Surrogate-model predictions

{"compound": "PdCoO2(01-12) [R-3m]/BaZrN2(001) [P4/nmm] interface", "method": "ML-estimated r2SCAN+rVV10", "remark": "this method failed a lab check: work of separation", "work of separation [J/m²]": 1.2}
{"compound": "P-3m1 Ag2F(10-10) on P63/mmc Hf2S(0001)", "method": "ML-estimated r2SCAN+rVV10", "work of separation [J/m²]": 4.2}
{"compound": "FeCo(110) [Pm-3m]/TaP(103) [I41md] interface", "method": "ML-estimated r2SCAN+rVV10", "work of separation [J/m²]": 3.6}
{"compound": "Be(0001) [P63/mmc]/Hf5Al3N(10-11) [P63/mcm] interface", "method": "ML-estimated r2SCAN+rVV10", "work of separation [J/m²]": 2.9}